Machine-learning estimates, not calculations

{"compound": "zinc-blende GaAs", "space_group": "F-43m", "system": "Ga in place of one As atom next to an extra, interstitial F atom", "method": "ML-estimated HSE06", "remark": "shallow levels aren't counted", "-1/-2 ionization level above the VBM [eV]": 1.13}